Values estimated by a neural network (not calculations):

tetragonal ThSiS in No. 139 was studied in ML-DFT (PBEsol), where its ΔE_f equals -1.41 eV/atom.
A (001)-oriented surface of orthorhombic La₃Au₂Bi₂ in No. 25 was studied in ML-DFT (PBEsol), where its WF equals 3.17 eV.
Within ML-r2SCANh, monoclinic Mg₂HgSe₃ in No. 9 is found to have a total (electronic + ionic) dielectric constant of 9.7.
Within an ML model of a learned potential, amorphous Te₈₉Ga₁₁ is found to have a mass per unit volume of 5.67 g/cm³.
Within ML-r2SCAN+rVV10, a (201̄)-oriented surface of monoclinic C₁₅H₁₃N₃O₄ in No. 4 (from the bulk band edges) is found to have a VBM depth below vacuum of 5.57 eV.
Within ML-hybrid DFT (HSE06), Sn incorporated on the Sb sublattice in chalcopyrite MgGeSb₂ (remark: further charges may be stable) is found to have a (+/0) defect level above the top of the valence band of 0.01 eV.
Within ML-DFT (r2SCAN), orthorhombic ZrZnTe₃ in No. 62 is found to have an elastic shear modulus of 13.5 GPa.
monoclinic C₁₆H₁₀N₄O₅ in No. 15 was studied in ML-r2SCAN+rVV10, where its predicted bandgap equals 2.02 eV.